Estimates, from a fitted model

For each compound: ML-estimated longitudinal sound velocity [mm/μs]; ML-estimated Hill shear modulus [GPa]
Sr0.4Ca1.6H8IrO8 is 4.66 24.2
Eu0.04Ho0.96 is 3.02 25.3
Fe2S3 is 5.1 37.9
Na0.9Ca0.1Al1.09Si2.91O8 (#2) is 6.6 36.8
Sc0.22Al1.78O3 is 10.2 130
LuNi0.95Co0.05Sb is 4.48 62
Mg2Si0.79Sn0.19Fe0.01Sb0.01 is 6.9 44.4
HfPd0.4Ni3.6P2 is 5.5 77
GaS3Si is 4.45 20.0
Fe6GaMg2 is 5.4 52
PRhY is 5.6 63
Mg2.99Cu0.01Bi0.5Sb1.5 (P-3m1) is 3.67 14.8
Cu0.9Ag0.1InTe2 (I-42d) is 3.50 19.0
B9H7S7 is 4.21 8.8
AuIn6Ni3 is 4.14 45.8
ZrWFe is 4.89 70